# Estimates from a network trained on simulations for real and hypothetical materials (not simulated directly)

LiSrGaO3 in Cc, (33-1) facet, from the bulk band edges by ML-DFT-HSE06 -> E_vac − E_VBM 6.7 eV
Cd2SrWO6 in I4/m, (100) surface, from the bulk band edges by ML-DFT-HSE06 -> E_vac − E_VBM 7.3 eV
DySnO3Cl in C2/m, (001) facet, from the bulk band edges by ML-DFT-HSE06 (remark: 4f levels left out) -> E_vac − E_VBM 8.5 eV
Ca3MgGe2 in Ibam, (021) facet, from the bulk band edges by ML-DFT-r2SCAN -> E_vac − E_VBM 3.0 eV
ordered GaTe0.5Se0.5 in P63mc, (10-10) facet, from the bulk band edges by ML-DFT-HSE06 -> E_vac − E_VBM 5.0 eV
YGaO4F in C2/m, (110) facet, from the bulk band edges by ML-DFT-r2SCAN -> E_vac − E_VBM 6.9 eV
LaAlS3 in P21/c, (100) facet, from the bulk band edges by ML-DFT-HSE06 -> E_vac − E_VBM 6.4 eV
Ca3VN3 in Cmcm, (010) facet, from the bulk band edges by ML-DFT-HSE06 -> E_vac − E_VBM 2.7 eV